Estimates for ideal, clean interfaces

formula, theory, remark, work of separation [J/m²]
Sn(110) deposited on Bi(011̄2), ML-r²SCAN+rVV10, -, 0.8
Pt₃Si(111̄) deposited on K₂MgH₄(001), ML-r²SCAN+rVV10, this method failed a lab check: work of separation, 0.99
SrZn₂P₂(0001) deposited on ZnSe(111)A, ML-r²SCAN+rVV10, -, 0.89
Nb₃Au(100) deposited on CaAg(001), ML-r²SCAN+rVV10, -, 2.28
TaGe₂(0001) deposited on SiO₂(101) [P4₁2₁2], ML-r²SCAN+rVV10, this method failed a lab check: work of separation, 2.59
Fm-3m Co2FeAl(111) on I41md TaAs(103), ML-r²SCAN+rVV10, -, 3.3
RuO₂(100) deposited on NbRu(101), ML-r²SCAN+rVV10, -, 4.7
NaF(110)–Mg(0001) interface, ML-r²SCAN+rVV10, this method failed a lab check: a work of adhesion's change between two substrates, 0.51
Cu₃Ge(001) deposited on YCu₅(101̄0), ML-r²SCAN+rVV10, -, 3.21
Mo₂N(001)–Ru(0001) interface, ML-r²SCAN+rVV10, "this method has passed no lab check, and failed one on pairs that react", 4.15
Rb₂O(111) deposited on CaCd₂Sb₂(011̄1), ML-r²SCAN+rVV10, -, 0.32
Nb(110) on TiC(001) (rock salt structure), ML-r²SCAN+rVV10, "this method has passed no lab check, and failed one on pairs that react", 3.76
Rb₂PbCl₆(111) deposited on MgSiAs₂(100), ML-r²SCAN+rVV10, -, 1.54
TiSi₂(001) [Cmcm] deposited on hexagonal Co(0001), ML-r²SCAN+rVV10, -, 3.99
Li₃N(101̄0) deposited on cubic ZrO₂(111), ML-r²SCAN+rVV10, -, 0.71
Co₂MnGa(110) deposited on GdScO₃(100), ML-r²SCAN+rVV10, this method failed a lab check: work of separation, 1.95
Ir₂Si(001) deposited on GeAsSe(001), ML-r²SCAN+rVV10, this method failed a lab check: work of separation, 1.02
P63/mmc Ho(10-11) on Im-3m Cr(100), ML-r²SCAN+rVV10, -, 2.76
Li₂Te(110) deposited on Cu₃NbSe₄(110), ML-r²SCAN+rVV10, -, 0.61
LaPt₂(111) deposited on AlInN₂(010) [wurtzite (10-10)], ML-r²SCAN+rVV10, this method failed a lab check: work of separation, 2.93
LiF(001)–Sr(111) interface, ML-r²SCAN+rVV10, this method failed a lab check: a work of adhesion's change between two substrates, 0.24
Ba₂ZnN₂(001) deposited on CaSc₂O₄(001), ML-r²SCAN+rVV10, -, 1.02
SrH₂(001) deposited on SnTe(100), ML-r²SCAN+rVV10, -, 0.51
Pnma TiSi(110) on Pm-3m SrTl(100), ML-r²SCAN+rVV10, -, 1.63